Compound & Space group & System & Theory & E$_{vac}$ − E$_{VBM}$ [eV] \\
\hline
K3Sn2H11 & Fm-3m & (211) surface, from the bulk band edges & ML-r2SCAN+rVV10 & 5.11 \\
BaZrN2 & R-3m & (10-14) surface, from the bulk band edges & ML-HSE06 hybrid DFT & 2.89 \\
ZnY$_{2}$(SeO$_{3}$)$_{4}$(301) surface & P2$_{1}$, monoclinic & from the bulk band edges & ML-HSE06 hybrid DFT & 7.67 \\
Sn$_{2}$ClF$_{3}$(010) surface & Cmcm, orthorhombic & from the bulk band edges & ML-r2SCAN meta-GGA & 6.33 \\
C$_{20}$H$_{24}$Cl$_{2}$O$_{14}$K$_{2}$(010) surface & P-1, triclinic & from the bulk band edges & ML-r2SCAN+rVV10 & 5.78 \\
RbTlPuF$_{6}$(10-12) surface & P-31c, trigonal & from the bulk band edges & ML-r2SCAN+U & 6.59 \\
Cu$_{3}$Hf$_{2}$O$_{7}$(010) surface & Cmc2$_{1}$, orthorhombic & from the bulk band edges & ML-HSE06 hybrid DFT & 7.44 \\
KHTi$_{2}$O$_{4}$(11-2) surface & P2$_{1}$/c, monoclinic & from the bulk band edges & ML-HSE06 hybrid DFT & 5.43 \\
dirubidium telluride(331) surface & Fm-3m, cubic & from the bulk band edges & ML-HSE06 hybrid DFT & 4.15 \\
magnesium diarsenate(10-11) surface & P-3, trigonal & from the bulk band edges & ML-r2SCAN meta-GGA & 8.44 \\
Cs$_{3}$NbVS$_{5}$(001) surface & P-1, triclinic & from the bulk band edges & ML-HSE06 hybrid DFT & 3.44 \\
NaAgSiF6 & P21212 & (111) surface, from the bulk band edges & ML-r2SCAN meta-GGA & 6.70 \\
BaTiN2(010) & Cmcm & from the bulk band edges & ML-r2SCAN meta-GGA & 1.92 \\
tantalum(IV) oxide(101) surface & Pnma, orthorhombic & from the bulk band edges & ML-HSE06 hybrid DFT & 4.81 \\
Pb2La2CoTe2O12 & R-3 & (01-15) surface, from the bulk band edges & ML-r2SCAN+U & 6.01 \\
magnesium gallium oxide(11-1) surface & Cm, monoclinic & from the bulk band edges & ML-HSE06 hybrid DFT & 7.64 \\
NaAgS & P4/nmm & (001) surface, from the bulk band edges & ML-r2SCAN+rVV10 & 3.47 \\
Mg$_{2}$Nb$_{2}$O$_{7}$(100) surface & P2$_{1}$, monoclinic & from the bulk band edges & ML-HSE06 hybrid DFT & 8.25 \\
Ba$_{2}$CdF$_{6}$(110) surface & Cmce, orthorhombic & from the bulk band edges & ML-HSE06 hybrid DFT & 7.91 \\
Zn$_{5}$O$_{8}$(110) surface & C2/m, monoclinic & from the bulk band edges & ML-HSE06 hybrid DFT & 6.48 \\
Sc$_{3}$MoO$_{6}$(30-1) surface & Cc, monoclinic & from the bulk band edges & ML-r2SCAN meta-GGA & 4.64 \\
Ba$_{2}$Mn$_{4}$Ge$_{2}$P$_{6}$S(10-3) surface & P2$_{1}$, monoclinic & from the bulk band edges & ML-HSE06 hybrid DFT & 4.77 \\
LaBiSnO$_{6}$(0001) surface & P-31c, trigonal & from the bulk band edges & ML-r2SCAN+rVV10 & 5.70 \\
C7H15NO5 & P21 & (10-1) surface, from the bulk band edges & ML-r2SCAN meta-GGA & 6.07 \\
Na$_{2}$CaLa$_{2}$GeBr$_{3}$O$_{5}$(1-10) surface & P-1, triclinic & from the bulk band edges & ML-r2SCAN meta-GGA & 4.85 \\
SrMg$_{2}$Zn$_{6}$Te$_{9}$(10-11) surface & R-3m, rhombohedral & from the bulk band edges & ML-r2SCAN+rVV10 & 5.31 \\
Sr4Hf3O10 & Cmce & (001) surface, from the bulk band edges & ML-r2SCAN meta-GGA & 6.15 \\
cesium trichlorogermanate(11-20) surface & R3m, rhombohedral & from the bulk band edges & ML-r2SCAN+rVV10 & 5.20 \\
Ba$_{2}$P$_{2}$O$_{2}$Se$_{3}$(311) surface & C2/m, monoclinic & from the bulk band edges & ML-r2SCAN+rVV10 & 4.75 \\
C2H3AgN3O4Re & P-1 & (011) face, from the bulk band edges & ML-r2SCAN+rVV10 & 6.47 \\
LiAl$_{3}$As$_{2}$Te$_{2}$(104) surface & P-4m2, tetragonal & from the bulk band edges & ML-HSE06 hybrid DFT & 5.57 \\
HgBaSe$_{2}$(11-20) surface & P3m1, trigonal & from the bulk band edges & ML-r2SCAN+rVV10 & 4.66 \\